Approximate values: calculated results with some random noise added.

The approximate r²SCAN result for the ΔE<sub>m</sub> for 3D migration of diffusion of calcium-site sodium via calcium vacancies in fluorite-type CaF<sub>2</sub> (No. 225, triply negative) (remark: The guest and the vacancy have formal charges of one sign, so they may repel, and be kept together only by the definition) is about 1.5 eV.
Turning to La migration by the vacancy mechanism in TiO2 (I41/amd, anatase, on Ti's site, paired with a vacancy of Ti, charge -5), the approximate r²SCAN E<sub>m</sub> along [1 0 0] amounts to 2.33 eV.
Checked the approximate r²SCAN ΔE<sub>m</sub> for 3D migration for diffusion of iridium-site platinum via iridium vacancies in Ir and got about 2.32 eV.
For the (2-/3-) level's depth below the conduction band minimum of the V<sub>Al</sub>-Hf<sub>Al</sub> associate in α-Al<sub>2</sub>O<sub>3</sub> (No. 167), approximate HSE yields -0.41 eV.
Note that the approximate r2SCAN+rVV10 with HSE06 band edges valence band lineup (Nb<sub>2</sub>O<sub>5</sub> measured from AgAlTe<sub>2</sub>) for Nb<sub>2</sub>O<sub>5</sub>(100)/AgAlTe<sub>2</sub>(101) is -3.47 eV.
When the V<sub>Ge</sub>-Si<sub>Ge</sub> associate in hexagonal GeO<sub>2</sub> (remark: the host may rearrange around Si_Ge–v_Ge(-2); Si_Ge–v_Ge(-4) may not be converged; Si_Ge–v_Ge can rearrange into a lower defect) is treated with approximate HSE, the (2-/4-) level relative to the valence band maximum is 5.7 eV.
The predicted segregation energy at the most favorable site for Sn in Ta at 400 K, using approximate r²SCAN, is about -0.4 eV.
Note on Pnma Ca2Si(011) on Ia-3 Y2O3(110): valence band lineup (Ca<sub>2</sub>Si measured from Y<sub>2</sub>O<sub>3</sub>) with approximate r2SCAN+rVV10 with HSE06 band edges is 5.05 eV.
The short answer is that the approximate PBE0 (2+/0) level relative to the valence band maximum for the V<sub>N</sub>-Al<sub>Si</sub> associate in sinoite (Si<sub>2</sub>N<sub>2</sub>O) (remark: Al_Si–v_N(+2) can rearrange into a lower defect; Al_Si–v_N can rearrange into a lower defect) is about 1.6 eV.
Using approximate r2SCAN+rVV10 with HSE06 band edges, we find that the valence band lineup (Bi<sub>2</sub>Se<sub>3</sub> measured from BaGeF<sub>6</sub>) for Bi<sub>2</sub>Se<sub>3</sub>(0001)/BaGeF<sub>6</sub>(11-20) is about 5.09 eV.
If you need the association energy (V<sub>O</sub><sup>0</sup> + H<sub>i</sub><sup>+</sup> -> (V<sub>O</sub>-H<sub>i</sub>)<sup>+</sup>, positive if bound) for the H<sub>i</sub>-V<sub>O</sub> associate in quartz-type GeO<sub>2</sub>, approximate PBE0 gives about 0.0 eV.
The valence band lineup (MoSe<sub>2</sub> measured from ZrSe<sub>2</sub>) that approximate r2SCAN+rVV10 with HSE06 band edges assigns to ZrSe<sub>2</sub>/MoSe<sub>2</sub> bilayer (remark: this method failed a lab check: barrier for holes) is 0.30 eV.
Result for diffusion of silicon-site arsenic via silicon vacancies in Si (net charge 0, unpaired electrons: 1), approximate r²SCAN level, ΔE<sub>m</sub> for 3D migration: 1.33 eV.
Applied to the W<sub>Hf</sub>-S<sub>O</sub> associate in monoclinic HfO<sub>2</sub> (remark: S_O–W_Hf(+6) may not be converged; the host may rearrange around S_O–W_Hf(+6); a level of S_O–W_Hf may be missing), approximate HSE gives the metastable (7+/6+) level relative to the valence band maximum as -0.07 eV.
We report the approximate HSE (2-/3-) level relative to the valence band maximum for the V<sub>Ga</sub>-C<sub>As</sub> associate in GaAs (remark: C_As–v_Ga can rearrange into a lower defect) as about 0.73 eV.
For substitutional Sc on the Al or Ga site at the Al<sub>0.25</sub>Ga<sub>0.75</sub>N/GaN(0001) heterointerface (sheet concentration of 2.85×10¹⁴ atoms/cm²), the approximate r²SCAN site energy w.r.t. the main interface site (substituting for Ga, 1st GaN atomic layer) is 0.01 eV.
For the Zn<sub>Ga</sub>-Zn<sub>Ga</sub> associate in CuAu-type In<sub>0.5</sub>Ga<sub>0.5</sub>As (ordered alloy phase), the association energy (neutral defects, positive if bound) at the approximate HSE level of theory is about -0.30 eV.
For the CdS(0001)–MoN interface (remark: this method failed a lab check: a barrier's change between two contacts on one III–V crystal; this method failed a lab check: a barrier's change between two nitrides or other such compounds on Si or Ge), approximate r2SCAN with HSE06 band edges gives the Φ<sub>Bn</sub> as 0.7 eV.
